Values estimated by a neural network for real and hypothetical materials (not first-principles results)

| Formula | Functional | Remark | Result |
|---|---|---|---|
| interface of Al0.75Ga0.25As0.75Sb0.25 with In0.125Al0.5Ga0.375As0.25Sb0.75, coherently strained to (001)-oriented GaAs | ML-HSE06 + SOC | this method failed a lab check | conduction band offset E_c(In0.125Al0.5Ga0.375As0.25Sb0.75) − E_c(Al0.75Ga0.25As0.75Sb0.25) -0.01 eV |
| Si0.65625Ge0.34375/Si0.5Ge0.5 on Si0.5625Ge0.4375(001) | ML-HSE06 + SOC | this method failed a lab check | conduction band offset E_c(Si0.5Ge0.5) − E_c(Si0.65625Ge0.34375) 0.14 eV |
| interface of In0.6875Al0.3125As0.625P0.375 with InSb0.0625P0.9375, coherently strained to (110)-oriented InP | ML-HSE06 + SOC | this method failed a lab check | conduction band offset E_c(InP0.9375Sb0.0625) − E_c(In0.6875Al0.3125As0.625P0.375) -0.17 eV |
| interface of In0.125Al0.5625Ga0.3125Sb with Cd0.5Zn0.5Se, coherently strained to (001)-oriented InP | ML-HSE06 + SOC | this method failed a lab check | conduction band offset E_c(Zn0.5Cd0.5Se) − E_c(In0.125Al0.5625Ga0.3125Sb) -0.73 eV |
| In0.75Al0.1875Ga0.0625As/In0.25Al0.75As0.3125Sb0.6875 on InP(001) | ML-HSE06 + SOC | this method failed a lab check | conduction band offset E_c(In0.25Al0.75As0.3125Sb0.6875) − E_c(In0.75Al0.1875Ga0.0625As) 0.86 eV |
| interface of Ga0.875Al0.125As with GaP0.5As0.5, coherently strained to (001)-oriented GaP | ML-HSE06 + SOC | this method failed a lab check | conduction band offset E_c(GaAs0.5P0.5) − E_c(Al0.125Ga0.875As) 0.08 eV |
| interface of MgS with Al0.125Ga0.875As0.625Sb0.375, coherently strained to (001)-oriented In0.5Al0.5As | ML-HSE06 + SOC | this method failed a lab check | conduction band offset E_c(Al0.125Ga0.875As0.625Sb0.375) − E_c(MgS) -0.54 eV |
| interface of GaSb0.625As0.375 with Cd0.875Hg0.125Se, coherently strained to (001)-oriented GaSb | ML-HSE06 + SOC | this method failed a lab check | conduction band offset E_c(Hg0.125Cd0.875Se) − E_c(GaAs0.375Sb0.625) -0.38 eV |
| interface of CdS with In0.5Al0.5As0.5P0.5, coherently strained to (001)-oriented GaAs0.5Sb0.5 | ML-HSE06 + SOC | this method failed a lab check | conduction band offset E_c(In0.5Al0.5As0.5P0.5) − E_c(CdS) 0.77 eV |
| In0.4375Ga0.5625As0.1875P0.8125/Al0.5625Ga0.4375As0.6875P0.3125 on GaP(001) | ML-HSE06 + SOC | this method failed a lab check | conduction band offset E_c(Al0.5625Ga0.4375As0.6875P0.3125) − E_c(In0.4375Ga0.5625As0.1875P0.8125) -0.13 eV |
| interface of AlP0.0625As0.9375 with AlP, coherently strained to (110)-oriented GaAs | ML-HSE06 + SOC | this method failed a lab check | conduction band offset E_c(AlP) − E_c(AlAs0.9375P0.0625) -0.29 eV |
| InAs0.125P0.875/In0.625Al0.375As on In0.9375Ga0.0625P(001) | ML-HSE06 + SOC | this method failed a lab check | conduction band offset E_c(In0.625Al0.375As) − E_c(InAs0.125P0.875) 0.12 eV |
| interface of CdTe with Cd0.6875Hg0.3125Te, coherently strained to (001)-oriented CdTe | ML-HSE06 + SOC | this method failed a lab check | conduction band offset E_c(Hg0.3125Cd0.6875Te) − E_c(CdTe) -0.41 eV |
| Si0.75Ge0.25/Si0.5Ge0.5 on Si(001) | ML-HSE06 + SOC | this method failed a lab check | conduction band offset E_c(Si0.5Ge0.5) − E_c(Si0.75Ge0.25) 0.10 eV |
| In0.1875Al0.1875Ga0.625As/In0.3125Al0.6875P on GaAs(001) | ML-HSE06 + SOC | this method failed a lab check | conduction band offset E_c(In0.3125Al0.6875P) − E_c(In0.1875Al0.1875Ga0.625As) -0.02 eV |
| interface of In0.25Ga0.75As0.0625Sb0.9375 with In0.8125Ga0.1875As0.9375P0.0625, coherently strained to (001)-oriented AlAs0.25Sb0.75 | ML-HSE06 + SOC | this method failed a lab check | conduction band offset E_c(In0.8125Ga0.1875As0.9375P0.0625) − E_c(In0.25Ga0.75As0.0625Sb0.9375) -0.72 eV |
| GaAs/In0.5Al0.5As on InP(001) | ML-HSE06 + SOC | this method failed a lab check | conduction band offset E_c(In0.5Al0.5As) − E_c(GaAs) 0.29 eV |
| In0.1875Al0.8125Sb/Zn0.125Cd0.875S on Al0.9375Ga0.0625Sb(001) | ML-HSE06 + SOC | this method failed a lab check | conduction band offset E_c(Zn0.125Cd0.875S) − E_c(In0.1875Al0.8125Sb) -1.19 eV |
| In0.875Al0.125P/In0.75Al0.25As on GaAs(001) | ML-HSE06 + SOC | this method failed a lab check | conduction band offset E_c(In0.75Al0.25As) − E_c(In0.875Al0.125P) -0.26 eV |
| interface of Ga0.0625In0.9375As with InP, coherently strained to (001)-oriented GaSb | ML-HSE06 + SOC | this method failed a lab check | conduction band offset E_c(InP) − E_c(In0.9375Ga0.0625As) 0.48 eV |
| interface of GaAs with Ga0.8125Al0.1875P, coherently strained to (001)-oriented Al0.8125Ga0.1875P | ML-HSE06 + SOC | this method failed a lab check | conduction band offset E_c(Al0.1875Ga0.8125P) − E_c(GaAs) -0.05 eV |
| Si0.90625Ge0.09375/Si0.09375Ge0.90625 on Si0.25Ge0.75(110) | ML-HSE06 + SOC | this method failed a lab check | conduction band offset E_c(Si0.09375Ge0.90625) − E_c(Si0.90625Ge0.09375) 0.41 eV |
| interface of Ga0.25Al0.75As with AlP0.125As0.875, coherently strained to (001)-oriented InP | ML-HSE06 + SOC | this method failed a lab check | conduction band offset E_c(AlAs0.875P0.125) − E_c(Al0.75Ga0.25As) -0.16 eV |
| interface of Ga0.8125Al0.1875As with InP, coherently strained to (001)-oriented InP | ML-HSE06 + SOC | this method failed a lab check | conduction band offset E_c(InP) − E_c(Al0.1875Ga0.8125As) -0.06 eV |
| Ge0.875Sn0.125/Al0.3125Ga0.6875As on GaAs(110) | ML-HSE06 + SOC | this method failed a lab check | conduction band offset E_c(Al0.3125Ga0.6875As) − E_c(Ge0.875Sn0.125) 0.42 eV |
| interface of GaSb0.1875As0.8125 with Al0.125Ga0.875As0.8125P0.1875, coherently strained to (001)-oriented GaAs | ML-HSE06 + SOC | this method failed a lab check | conduction band offset E_c(Al0.125Ga0.875As0.8125P0.1875) − E_c(GaAs0.8125Sb0.1875) 0.18 eV |
| interface of Ga0.875In0.125Sb with AlAs, coherently strained to (001)-oriented InAs | ML-HSE06 + SOC | this method failed a lab check | conduction band offset E_c(AlAs) − E_c(In0.125Ga0.875Sb) -0.11 eV |
| interface of Al0.9375Ga0.0625As0.1875P0.8125 with Al0.375Ga0.625As0.125P0.875, coherently strained to (001)-oriented GaAs | ML-HSE06 + SOC | this method failed a lab check | conduction band offset E_c(Al0.375Ga0.625As0.125P0.875) − E_c(Al0.9375Ga0.0625As0.1875P0.8125) 0.21 eV |
| interface of GaAs with GaP0.9375As0.0625, coherently strained to (001)-oriented GaAs | ML-HSE06 + SOC | this method failed a lab check | conduction band offset E_c(GaAs0.0625P0.9375) − E_c(GaAs) 0.05 eV |
| In0.6875Ga0.3125As0.625Sb0.375/CdSe0.6875Te0.3125 on InP(110) | ML-HSE06 + SOC | this method failed a lab check | conduction band offset E_c(CdSe0.6875Te0.3125) − E_c(In0.6875Ga0.3125As0.625Sb0.375) 0.03 eV |
| In0.375Ga0.625As/GaP0.875Sb0.125 on GaAs(001) | ML-HSE06 + SOC | this method failed a lab check | conduction band offset E_c(GaP0.875Sb0.125) − E_c(In0.375Ga0.625As) 0.46 eV |
| interface of In0.625Ga0.375As0.5625P0.4375 with In0.3125Al0.6875As0.3125P0.6875, coherently strained to (001)-oriented InP | ML-HSE06 + SOC | this method failed a lab check | conduction band offset E_c(In0.3125Al0.6875As0.3125P0.6875) − E_c(In0.625Ga0.375As0.5625P0.4375) 0.45 eV |